To the reader: each result here is what a machine-learned model estimates the named functional would give, not a calculation or measurement. Some random noise has been added.

In the case of Si containing a single Mn interstitial and Bi at a site normally held by Si as nearest neighbours, the neutral complex binding energy from estimated HSE06 is 0.17 eV.
With estimated HSE06, the binding energy (neutral pair relative to its separate neutral parts, positive if bound) for Fe on the Si sublattice and substitutional Ta on neighbouring sites in Si (Fd-3m) is 2.3 eV.
In this work, the neutral-interstitial binding energy for the defect in Ge made by adding the Ru interstitial to a vacancy whose nearest neighbours include two Te at the estimated HSE06 level is 2.37 eV.
The estimated HSE06 prediction for the interstitial trapping energy of interstitial C added to the Zn4V complex in Si (remark: all defects neutral) is 3.5 eV.
If estimated HSE06 is used for the W interstitial directly beside the Sc-on-Si substitution in silicon, the resulting binding energy (cost of moving the two defects far apart, all species neutral) is 2.4 eV.
The estimated HSE06 prediction for the pair binding energy (neutral charge states, negative if unbound) of the Ag_Si substitutional defect adjacent to Y occupying one Ge site in SiGe, ordered as zinc blende (the real alloy is random) is 2.3 eV.
The estimated HSE06 value of the stepwise interstitial binding energy for the Al_i defect bound to a single SV defect in Si (remark: all defects neutral) is 5.1 eV.
Applied to the Pt interstitial immediately neighbouring Cl on the Si sublattice in Si, estimated HSE06 gives the pairing energy (isolated neutral defects minus neutral pair, positive if bound) as about 2.6 eV.
With estimated HSE06, the binding energy (separated minus paired, all defects neutral) for the nearest-neighbour pair of a single Si vacancy and substitutional F on the Ge site in SiGe, ordered as zinc blende (the real alloy is random) is 2.13 eV.
For the binding energy of the added interstitial of the defect in germanium made by adding the Nb_i defect to the vacancy-dopant cluster As2V (remark: all defects neutral), estimated HSE06 yields 2.92 eV.
The entry for the Ru interstitial bound to a vacancy decorated with two Mg on adjacent substitutional sites in Ge (Fd-3m) records the estimated HSE06 trap binding energy (last interstitial only, all species neutral, positive if trapped) as 2.02 eV.
